Throughout this document, values are a machine-learned model's estimates of what the named functional would produce, not calculations or measurements. Some random noise has been added.

The surrogate r²SCAN result for the bulk-to-interface transfer energy (dopant energy at the best interface site minus that in the semiconductor) of the Na/Si(001) heterointerface hosting the S_Si substitutional defect (remark: an idealized interface) is about -3.0 eV.
Within surrogate r²SCAN, the interfacial dopant segregation energy for C substituting for Ge at the interface of Zr5Si3 on Ge(110) (remark: an idealized interface) comes to -0.81 eV.
For the solute segregation energy (energy with the dopant at its preferred interface site less that with it in the semiconductor) of one As atom in place of a host Si atom at an interface site in the TiN/Si(111) stack (remark: an idealized interface), surrogate r²SCAN yields -1.3 eV.
If surrogate r²SCAN is used for Mn at an interstitial site at the interface between ScCo and Si(110) (remark: an idealized interface), the resulting interface segregation energy is -1.88 eV.
The entry for the amorphous Sc0.9Hf0.1O1.55/Si(001) interface with interstitial H (remark: an idealized interface; a learned potential made the glass) records the surrogate r²SCAN bulk-to-interface segregation energy as -1.1 eV.
Entry for an interstitial Cu atom at the amorphous SrO/SiGe(001) interface (remark: an idealized interface; a learned potential made the glass): surrogate r²SCAN interface segregation energy (referenced to the dopant inside the semiconductor, negative if the best interface site attracts it) = -0.7 eV.
Checked the surrogate r²SCAN segregation energy per dopant atom for P on a host lattice site at the buried interface of Ga (α-gallium)-covered Si(001) (remark: an idealized interface) and got about -1.2 eV.
If surrogate r²SCAN is used for the W_i defect sitting between the PtSn film and the Si(110) surface (remark: an idealized interface), the resulting energy of segregation (dopant at the optimal interface site minus dopant in the semiconductor) is -1.89 eV.
The table lists the surrogate r²SCAN best-site segregation energy (interface minus semiconductor interior) for a single Zr interstitial at an interface site in the Ta2C/Si(001) stack (remark: an idealized interface) as -2.3 eV.
